compound	symmetry	system	theory	remark	result
AlSb(100)/InBr(010) heterostructure	-	-	ML-r2SCAN+rVV10 with HSE06 band edges	-	VBO (film relative to the substrate) 0.50 eV
Ti5CO2N2	R-3m	(0001) surface	an ML model of the study of adsorption in HSE06 (starting from r2SCAN's structures)	-	HSE06-calculated sulfur adsorption energy ΔE_S -1.86 eV
ordered GaSb0.75As0.25	#215	point defect Zn_Ga	an ML model of the study of a defect (r2SCAN+rVV10, against HSE06's band edges)	further charges may be stable	E_f(defect) at E_F = (E_V + E_C)/2 for the most favorable chemical potentials 0.08 eV
a-S0.37Ge0.32Se0.17Ga0.14	-	-	ML-r2SCAN+rVV10	a learned potential made the glass	Young modulus 34.4 GPa
Fm-3m HgF2(110) on F-43m AlP(100)	-	-	ML-r2SCAN+rVV10	this method failed a lab check	ideal work of separation 3.34 J m-2
Os(0001) on ZrO2(111) (baddeleyite structure)	-	-	ML-r2SCAN+rVV10 with HSE06 band edges	-	n-type Schottky barrier 1.75 eV
ScPdGe	#62	Ge_Pd + Pd_Ge antisite pair, charge: 0	ML-DFT-r2SCAN	-	E_f (close antisite pair) 1.50 eV
amorphous Cu74Al26 oxynitride with 27% N	-	-	ML-r2SCAN+rVV10	a learned potential made the glass	energy of formation from the elements -1.33 eV per atom
Amm2 La4O4Se3(100) on F-43m InP(111)A, fit 3	-	-	ML-r2SCAN+rVV10	this method failed a lab check	ideal work of separation 0.90 J m-2
C13H17NO3	#2	-	ML-r2SCAN+rVV10	-	effective mass of electrons 7.5 m_e
a-Si0.95Y0.05Ox	-	-	ML-DFT-HSE06	a learned potential made the glass	predicted bandgap with tail states 6.26 eV
K3TcH8	#121	-	ML-DFT-HSE06	-	predicted bandgap 3.62 eV